Throughout this document, values are a machine-learned model's estimates of what the named functional would produce, not calculations or measurements. Some random noise has been added.

Q: What is the ML-estimated r2SCAN+rVV10 interfacial work of separation (both surfaces relaxed, impurity retained by the one that binds it more strongly) for a layer of Re(0001) on a substrate of MnP-type PdSi(011) with B at 11.5 atoms per nm² sandwiched between them (remark: this method has passed no lab check, and failed one on pairs that react)? A: about 2.8 J/m2.
What does ML-estimated r2SCAN give for the work of adhesion (energy per area to part the interface into relaxed surfaces, leaving the impurity where the energy is lower) of an overlayer of W(110) on anti-CdI2-type Nb2C(0001) with 5.9 atoms of N per square nanometre at the buried interface (remark: not checked against measurements)? 4.1 J/m².
The neutral-state binding energy that ML-estimated HSE06 assigns to an extra B atom between lattice sites in the first coordination shell of a single Pd atom replacing Si in SiGe (F-43m) is about 3.3 eV.
Note that the ML-estimated HSE06 neutral binding energy (referenced to the two isolated neutral defects, positive if pairing is favoured) for the Ge vacancy in GeO2 (P3121) after capturing interstitial Zn is about 7.1 eV.
Within ML-estimated HSE06, the pair binding energy (energy of the isolated neutral defects minus that of the neutral pair) for the nearest-neighbour configuration of an interstitial Sc atom and the Hf_Mo substitutional defect in MoS2 (P63/mmc) comes to 1.7 eV.
Turning to the complex formed when an interstitial B atom joins a vacancy with one B on neighbouring lattice sites in Ge, the ML-estimated HSE06 sequential binding energy (energy with which the preformed neutral cluster holds one further neutral interstitial) amounts to 5.8 eV.
In ML-estimated r2SCAN+rVV10, the work of adhesion (energy per area to part the interface into relaxed surfaces, leaving the impurity where the energy is lower) associated with the Au(111)-on-La2O3(0001) (A-type sesquioxide structure) interface carrying 4.3e14 F atoms per square centimetre (remark: this method failed a lab check: a work of adhesion's change between two substrates) is 0.9 J/m2.
ML-estimated HSE06 defect-pair binding energy for Bi on the Si sublattice and a single Fe atom replacing Si side by side in SiGe (F-43m) (remark: all defects neutral): 1.53 eV.
The ML-estimated r2SCAN result for the segregation energy (best interface site versus semiconductor bulk, negative values favour pile-up) of the S interstitial at the interface between RhGa (relaxed from COD 1540930) and Si(001) (remark: an idealized interface) is about -2.8 eV.
As for Ga occupying one Ge site located at the Ge(001)/Pd (fcc) boundary (remark: an idealized interface), the segregation energy (negative when the best interface site is more stable than a site inside the semiconductor) with ML-estimated r2SCAN comes out at -0.49 eV.
If you need the association energy (energy released on pairing, with all species neutral) for the first-neighbour pair formed by Pt at an interstitial site and an interstitial Li atom in Si (Fd-3m), ML-estimated HSE06 gives 1.3 eV.
The ML-estimated r2SCAN value of the interfacial segregation energy for S on a host lattice site at the plane of contact between ZrNi3 (relaxed from COD 1523228) and Si(001) (remark: an idealized interface) is about -2.0 eV.
